compound	symmetry	system	functional	WF [eV]
orthorhombic Sr3Ag11	#71	(011) face	ML-DFT (r2SCAN)	3.32